Machine-learning estimates, not calculations

Ta(110)/NiGe(011) by ML-predicted r2SCAN+rVV10 → work of separation 3.7 J/m²
MoB(001)/Sn(110) by ML-predicted r2SCAN+rVV10 → work of separation 2.06 J/m²
TiAl(101) on B-ended YB2(0001) (aluminium diboride structure) by ML-predicted r2SCAN+rVV10 (remark: this method has passed no lab check, and failed one on pairs that react) → work of separation 5.78 J/m²
WSi2(110)/RuO2(100) by ML-predicted r2SCAN+rVV10 → work of separation 2.98 J/m²
ZrB2(11-20)/ScS(100) by ML-predicted r2SCAN+rVV10 → work of separation 2.54 J/m²
interface between Pt(111) and BaO-ended BaSnO3(001) by ML-predicted r2SCAN+rVV10 (remark: this method failed a lab check: a work of adhesion's change between two substrates) → work of separation 0.9 J/m²
Ge3N4(10-10)/BeTe(110) by ML-predicted r2SCAN+rVV10 → work of separation 2.33 J/m²
TeO2(101)/Rb2P3(001) by ML-predicted r2SCAN+rVV10 → work of separation 0.59 J/m²
Pm-3m HoRh(100) on P-3m1 ZrSe2(0001) by ML-predicted r2SCAN+rVV10 (remark: this method failed a lab check: work of separation) → work of separation 1.89 J/m²
SrTa4O11(10-12)/ZnTe(110) by ML-predicted r2SCAN+rVV10 → work of separation 0.79 J/m²
R-3m B6O(01-12) on Pna21 ZnGeN2(010) by ML-predicted r2SCAN+rVV10 → work of separation 3.56 J/m²
LuIr2(110)/WB2(0001) by ML-predicted r2SCAN+rVV10 → work of separation 5.43 J/m²
YSi(001)/TlBr(110) by ML-predicted r2SCAN+rVV10 (remark: this method failed a lab check: work of separation) → work of separation 0.94 J/m²
P42/mbc SeO2(100) on P21/m ZrSe3(001) by ML-predicted r2SCAN+rVV10 → work of separation 0.15 J/m²
BaBiO3(001)/t-ZrO2(101) by ML-predicted r2SCAN+rVV10 → work of separation 0.87 J/m²
Ti5Si3(10-10)/TaB2(10-11) by ML-predicted r2SCAN+rVV10 → work of separation 4.1 J/m²